Surrogate-model predictions

| formula | theory | remark | work of separation [J/m²] |
|---|---|---|---|
| L12 NbIr<sub>3</sub>(111) on a trigonal Ta<sub>2</sub>C(01-11) substrate | ML-predicted r2SCAN+rVV10 | - | 4.55 |
| tetragonal Nb<sub>4</sub>O<sub>5</sub>(101) on a rhombohedral NaYS<sub>2</sub>(0001) substrate | ML-predicted r2SCAN+rVV10 | this method failed a lab check: work of separation | 1.26 |
| Pnna BiTaO4(010) on P21/c Ba2Bi2O5(100) | ML-predicted r2SCAN+rVV10 | - | 0.4 |
| cubic CdTe(100) on a cubic LaP(100) substrate | ML-predicted r2SCAN+rVV10 | - | 0.66 |
| hexagonal NbSi<sub>2</sub>(10-10) on a tetragonal Sr<sub>4</sub>P<sub>2</sub>O(001) substrate | ML-predicted r2SCAN+rVV10 | this method failed a lab check: work of separation | 1.76 |
| Pnma Sr3SiO(100) on Pa-3 MgTe2(110) | ML-predicted r2SCAN+rVV10 | - | 1.97 |
| bcc Na(110) on a cubic PbSe(100) substrate | ML-predicted r2SCAN+rVV10 | this method failed a lab check: work of separation | 0.63 |
| P63/mmc Co(0001) on I4/mmm WSi2(001) | ML-predicted r2SCAN+rVV10 | - | 4 |
| rutile RuO<sub>2</sub>(100) on a tetragonal MgF<sub>2</sub>(110) substrate | ML-predicted r2SCAN+rVV10 | this method failed a lab check: work of separation | 0.69 |
| Ce(111) on Nb2O5(110) (B-type pentoxide structure) | ML-predicted r2SCAN+rVV10 | this method failed a lab check: a work of adhesion's change between two substrates | 2.66 |
| Cmcm ZrSi2(001) on Cmcm HfSi2(010) | ML-predicted r2SCAN+rVV10 | - | 2.97 |
| P-6m2 WC(10-10) on P63/mmc Ru(0001) | ML-predicted r2SCAN+rVV10 | - | 5.42 |
| Pm-3m MgPd(110) on P42/mnm RuO2(110) | ML-predicted r2SCAN+rVV10 | - | 2.48 |
| rock-salt NaH(100) on a cubic InSb(110) substrate | ML-predicted r2SCAN+rVV10 | - | 0.35 |
| Pnma Cr3C2(001) on Fd-3m ZrMo2(111) | ML-predicted r2SCAN+rVV10 | - | 5.55 |
| CaCu5-type YCo<sub>5</sub>(10-10) on a hexagonal Sr(0001) substrate | ML-predicted r2SCAN+rVV10 | - | 2.59 |